Estimated by a model fitted to DFT

At the estimated HSE06 level, interstitial Li next to interstitial O in HfO2 (Pca21) (remark: shallow levels aren't counted) shows a transition level above valence band (+2/+1) of 0.59 eV.
At the surrogate HSE06 level, I occupying one O site immediately neighbouring an extra F atom between lattice sites in α-quartz SiO2 (remark: shallow levels aren't counted) shows a transition level above valence band (0/-1) of 7.24 eV.
According to estimated HSE06, the Si_Ga-V_N pair in wurtzite GaN (remark: shallow levels aren't counted) has a +2/+1 ionization level above the VBM of 2.43 eV.
At the surrogate HSE06 level, a complex of the fluorine interstitial and substitutional vanadium in Si (elemental silicon) (remark: shallow levels aren't counted) shows an ε(+2/+1) − E_v of 0.19 eV.